{"compound": "La4Y2Fe11Co2Ge6Pt11", "space_group": "R3, #146", "method": "ML-r2SCAN", "resistivity times mean free path along best axis [×10⁻¹⁶ Ω m²]": 25.4}
{"compound": "CuAs2S", "space_group": "R-3m, #166", "method": "ML-r2SCAN", "resistivity times mean free path along best axis [×10⁻¹⁶ Ω m²]": 12.5}
{"compound": "RuRh6Pt", "space_group": "P4", "method": "ML-r2SCAN", "resistivity times mean free path along best axis [×10⁻¹⁶ Ω m²]": 4.70}
{"compound": "Ni3GaSi5", "space_group": "Imm2, #44", "method": "ML-r2SCAN", "resistivity times mean free path along best axis [×10⁻¹⁶ Ω m²]": 12.7}